Estimates from a network trained on simulations for real and hypothetical materials (not first-principles results):

ML-r²SCAN gives B dissolved in Au at 750 K a ΔG_seg at grain boundaries of -0.22 eV.

ML-r²SCAN gives ScMgZr2Tc8 (P3m1) a bulk elastic modulus of 212 GPa.

ML-r2SCAN with HSE06 band edges gives a HfIr3/diamond(110) Schottky contact (remark: this method failed a lab check) an n-type Schottky barrier height of 4.30 eV.

ML-r²SCAN gives BaAgYSeS2 (Cmcm) a static dielectric constant of 15.2.

ML-r2SCAN with HSE06 band edges gives V_Si in SrHgSiS4 (Ama2) (remark: further charges may be stable) a (−/0) defect level above the top of the valence band of 1.99 eV.

ML-r²SCAN predicts that Zr4CuGe2 (P63/mmc) has a predicted Eg of 0.00 eV.

ML-HSE gives V_Se in SrHg2Se3 (P-3m1) (remark: further charges may be stable) a (0/+) defect level above the top of the valence band of 0.79 eV.

ML-r2SCAN with hybrid band edges predicts that the InSb/a-In0.8Ta0.2O1.7 interface (remark: a learned potential made the glass; this method failed a lab check) has a conduction band offset (barrier for electrons) of 0.78 eV.

ML-r2SCAN+rVV10 gives single-layer GaSe in contact with Pt3Sn(111) a rigid work of separation of 0.61 J/m2.

ML-r²SCAN gives the (01-13) surface of Fe5Si (P-3m1) a surface energy per unit area of 2.38 J/m2.

ML-r²SCAN gives the carbon–nitrogen anti-site defect pair in Ta4CN3 (Pm-3m) (charge: 0) a site-exchange energy for two neighboring atoms of -0.44 eV.

ML-r2SCAN on a learned potential's paths gives diffusion of interstitial O in La3GaO6 (R-3) (ion charge: -2, path: the easiest) a migration energy barrier of 1.08 eV.

ML-r2SCAN+U gives the (010) surface of LuGa3O6 (Pbca) (from the bulk band edges) an ionization potential of 7.93 eV.

ML-r2SCAN, quasi-harmonic to first order gives FrCrMo2O8 (P-3m1) a mean linear thermal expansion coefficient at 300 K from r2SCAN of 10.7 ppm/K.

ML-r²SCAN gives amorphous Zn33Mg28In21Sn18 oxide (remark: a learned potential made the glass) a low-frequency dielectric constant of 13.6.

ML-r²SCAN gives the barium–indium anti-site defect pair in BaLaMg2In2 (P4mm) (charge: 0) a site-exchange energy for two neighboring atoms of 2.11 eV.

ML-r²SCAN gives CaAuSn (F-43m) an average linear thermal expansivity at T = 300 K of 16.0 ppm/K.

ML-r²SCAN predicts that SrEuAg2S2F2 (P4mm) has a ΔHf of -2.28 eV/atom.

ML-HSE gives Hf5SnSe12 (Pca21) a predicted Eg of 0.62 eV.

ML-r2SCAN on a learned potential's paths predicts that Ra migration by the interstitial mechanism in Ra4HfTi3O12 (I4mm) (charge: 2, path: the easiest) has a migration energy barrier of 0.12 eV.

ML-r²SCAN gives the (102) surface of RhMnGa (Pnma) a surface energy per unit area of 1.64 J/m2.

ML-r²SCAN gives the (118) surface of Hf4AgHg3 (P4/mmm) a work function Φ of 4.11 eV.

ML-r²SCAN gives Ba4Na2InGa3O10 (P-3m1) (calculated at 300 K) a phonon thermal conductivity of the isotopically pure crystal of 1.62 W m-1 K-1.

ML-r²SCAN predicts that YHf3Zn4In3Cu6 (C2/m) has a free-carrier plasma frequency of 3.32 eV.

ML-r²SCAN predicts that Te0.69Ge0.21S0.1 glass (remark: a learned potential made the glass) has a low-frequency dielectric constant of 25.1.

ML-HSE predicts that ZrU2Cd15Te6O8 (P3m1) has a predicted Eg of 0.00 eV.

ML-r2SCAN+rVV10 predicts that NaPa3Ag2O9 (P-1) has a conduction-band effective mass of 10.0 m₀.

ML-r²SCAN gives the (0001) surface of CsY2TaO6 (R-3) an ionization potential of 4.22 eV.

ML-r²SCAN gives Na dissolved in Ag at 850 K a ΔG_seg at grain boundaries of -0.23 eV.

ML-r²SCAN predicts that a Nb3Ga/InGaAs2(001) Schottky contact has a γ_int of 0.35 J/m2.

ML-r²SCAN predicts that Ca2Cr3Sn (Cm) has a free-carrier plasma frequency of 1.94 eV.

ML-r2SCAN with hybrid band edges predicts that the 4H-SiC/a-In2Cu2O5 interface (remark: a learned potential made the glass; this method failed a lab check) has a conduction band offset (barrier for electrons) of -1.85 eV.